Estimates, from a fitted model

Columns: ML-estimated highest phonon frequency [cm⁻¹]; ML-estimated linear thermal expansivity [10⁻⁶/K]; ML-estimated total thermal conductivity [W m⁻¹ K⁻¹]; ML-estimated heat of formation [eV/atom]
LuH2BrO2 is 2357 18.3 1.81 -2.17
YK3Cl6 [R-3, no. 148] is 275 31.7 1.42 -2.43
BaBr0.02Cl1.98 is 177 29.0 1.58 -2.98
BaSi2S2O6F6 is 1085 22.4 1.70 -2.63
Te4Pd3 is 186 13.3 19.1 -0.37
KCO is 1829 26.2 2.40 -1.15
Sr2SnI2O2 is 517 20.1 1.22 -2.18
NdAl3La2B2O12 [R32, no. 155] is 1176 8.3 3.10 -3.49